Machine-learning estimates:

formula, symmetry, theory, estimated energy gap [eV]
In2BiO3Cl3, #1, ML-DD-RSH-CAM with spin-orbit coupling, 4.50
CrGeTe6, #12, ML-HSE06, 0.00
Ba2SrMo3O12 (barium strontium molybdenum oxide), #155, ML-G0W0 with spin-orbit coupling, 6.61
MnGdBa4Si3O10, #2, ML-HSE06, 2.71